Estimates, from a fitted model

Table. ML-estimated total thermal conductivity [W/m·K].
ScGeTe3, 1.54
SrNi2Sb2, 21.7
Ce3YMgS7, 1.09
Rb2In2SiS6, 0.95
Ba2V4H2O9, 3.00
K2Na3I5, 1.08
Ce3Fe4Co3 (space group #220), 6.0
TaNiBi, 5.4
KAg5Te3 (space group P42/mnm), 0.206
TiFeAs, 5.8
AgGdSeO, 1.58
CeAsSe2O, 0.87
Cd0.975Zn0.025Se, 5.0
CaAl2SiS6, 1.50
RbLu(WO4)2, 2.71
Ta2MnZnS7, 1.58
LiAlS2, 10.4
CeNb2O7, 2.40
TaOF3, 2.69
Yb3Ga5B12, 16.7
RhBi3, 6.2
CrTe3As, 1.39
Eu0.06Gd0.94O0.96, 8.8
CaGeS2, 2.24
SrAl2S4, 2.29
Cs3BiO3, 0.62
C0.9Al0.1, 86
Rb12Ba2NiSe9, 0.68
HgNb3Se6, 1.56
CuCr0.7Sn1.3S4, 1.16
ordered Cd0.5Zn0.5SnAs2, 3.88
SmTmO3 (space group #62), 2.12